Approximate values from a learned model for known or invented materials

- P-62m Yb3Si5(10-10) on Pnnm CaCl2(110), fit 4: ML-r2SCAN+rVV10 with HSE06 band edges (remark: this method failed a lab check) Φ<sub>Bn</sub> 2.1 eV